Estimated by a model fitted to DFT

Within ML-predicted r2SCAN+rVV10, a tetragonal FePt (101)/hexagonal WB2 (0001) junction is found to have a work of separation of 4.94 J/m². a trigonal Ac2O3 (0001)/monoclinic MgV2O6 (10-1) junction was studied in ML-predicted r2SCAN+rVV10, where its work of separation equals 1.52 J/m². Within ML-predicted r2SCAN+rVV10, a cubic HfC (100)/hexagonal WS2 (0001) junction (remark: this method failed a lab check: work of separation) is found to have a work of separation of 0.53 J/m². Within ML-predicted r2SCAN+rVV10, a rutile-type IrO2 (110)/cubic HfRu (100) junction is found to have a work of separation of 6.31 J/m². Within ML-predicted r2SCAN+rVV10, a hexagonal Ta2GaC (0001)/rhombohedral Pt2Te3 (0001) junction is found to have a work of separation of 2.14 J/m². Within ML-predicted r2SCAN+rVV10, Zr (0001) on top of YB2 (10−11) (remark: this method has passed no lab check, and failed one on pairs that react) is found to have a work of separation of 3.16 J/m². Within ML-predicted r2SCAN+rVV10, an orthorhombic PdSi (111)/hexagonal Nb4AlC3 (0001) junction is found to have a work of separation of 4.01 J/m². a cubic Laves phase HfMo2 (111)/cubic Ti2C (111) junction was studied in ML-predicted r2SCAN+rVV10, where its work of separation equals 5.74 J/m². Fm-3m Co2FeSi(110) on Fm-3m NiSi2(110) was studied in ML-predicted r2SCAN+rVV10, where its work of separation equals 3.62 J/m². a hexagonal WN (0001)/hexagonal SrAg5 (0001) junction was studied in ML-predicted r2SCAN+rVV10, where its work of separation equals 3.26 J/m². a tetragonal Hf5Te4 (100)/body-centered cubic Na (111) junction was studied in ML-predicted r2SCAN+rVV10, where its work of separation equals 0.48 J/m². I41/amd Zr9S2(001) on P4/mbm Nb3Si2(100) was studied in ML-predicted r2SCAN+rVV10, where its work of separation equals 3.92 J/m². Cu (111) on top of ZnO (11−20) was studied in ML-predicted r2SCAN+rVV10 (remark: this method failed a lab check: a work of adhesion's change between two substrates), where its work of separation equals 1.41 J/m². Within ML-predicted r2SCAN+rVV10, a cubic CoSi2 (110)/half-Heusler DyNiSb (100) junction (remark: this method failed a lab check: work of separation) is found to have a work of separation of 2.53 J/m². a monoclinic NbAs2 (20-1)/rhombohedral Bi (0001) junction was studied in ML-predicted r2SCAN+rVV10, where its work of separation equals 0.77 J/m². Within ML-predicted r2SCAN+rVV10, an orthorhombic Sb2Se3 (100)/tetragonal InGaAs2 (112) [zincblende (110)] junction is found to have a work of separation of 0.37 J/m². P4/mmm CoPt(001) on R-3m Bi(0001) was studied in ML-predicted r2SCAN+rVV10, where its work of separation equals 2.16 J/m². Within ML-predicted r2SCAN+rVV10, a L21 Co2FeSi (100)/orthorhombic SiS2 (110) junction (remark: this method failed a lab check: work of separation) is found to have a work of separation of 0.72 J/m². an orthorhombic YSi (111)/trigonal Sm2O2S (0001) junction was studied in ML-predicted r2SCAN+rVV10 (remark: this method failed a lab check: work of separation), where its work of separation equals 1.39 J/m². Within ML-predicted r2SCAN+rVV10, I41/amd Mo2N(001) on I41/amd ZrSiO4(110) (remark: this method failed a lab check: work of separation) is found to have a work of separation of 1.48 J/m². Within ML-predicted r2SCAN+rVV10, a cubic ScAuSn (110)/monoclinic LaTaO4 (100) junction is found to have a work of separation of 1.02 J/m². a hexagonal AlN (10-10)/ε-ZnO2H2 (001) junction was studied in ML-predicted r2SCAN+rVV10, where its work of separation equals 2.19 J/m². Within ML-predicted r2SCAN+rVV10, P4/mmm NbIr(100) on I41/amd HfSiO4(101) (remark: this method failed a lab check: work of separation) is found to have a work of separation of 2.1 J/m². Within ML-predicted r2SCAN+rVV10, a tetragonal CuAl2 (110)/hexagonal La (0001) junction is found to have a work of separation of 2.59 J/m².